Calculated results with some random noise added

Compound & Symmetry & Case & Theory & Remark & Result \\
\hline
α-Al2O3 & R-3c & complex of a Ge atom occupying an Al site and a vacancy on the Al site & approximate HSE06 & Ge_Al–v_Al can rearrange into a lower defect; v_Al can rearrange into a lower defect & fixed-charge binding energy for Ge_Al(+1) + v_Al(-3) → Ge_Al–v_Al(-2) 1.62 eV \\
monoclinic HfO2 & - & Lu on Hf's site next to interstitial F & approximate HSE06 & Lu_Hf–F_i(0) can rearrange into a lower defect; the host may rearrange around Lu_Hf–F_i(0); the host may rearrange around Lu_Hf–F_i(-1); Lu_Hf–F_i can rearrange into a lower defect & ε(0/-1) − E_V 0.58 eV \\